Estimated by a model fitted to DFT

ML-r²SCAN+rVV10 gives Pnma Co2Si(001) on P42/mnm SnO2(101) (remark: this method failed a lab check: work of separation) a work per unit area to separate the interface into two free surfaces of 2.29 J/m2.
ML-r²SCAN+rVV10 predicts that PdCu₃ (100) covered by ThN (111) has a work per unit area to separate the interface into two free surfaces of 3.65 J/m2.
ML-r²SCAN+rVV10 gives P-3m1 Nd2O2S(0001) on Pbam Pb3O4(110) a work per unit area to separate the interface into two free surfaces of 0.66 J/m2.
ML-r²SCAN+rVV10 predicts that R-3m LiPb(10-11) on C2/m NbTe2(20-1) has a work per unit area to separate the interface into two free surfaces of 1.03 J/m2.